Estimates for ideal, clean interfaces

a film of VB(010) [Cmcm] on PtSi(100) [Pnma] was studied in estimated r²SCAN+rVV10, where its work of separation equals 4.24 J/m².
Within estimated r²SCAN+rVV10, a film of MnPt(001) [P4/mmm] on BaSrTi$_{2}$O$_{6}$(110) [I4mm] [perovskite (100)] (remark: this method failed a lab check: work of separation) is found to have a work of separation of 2.47 J/m².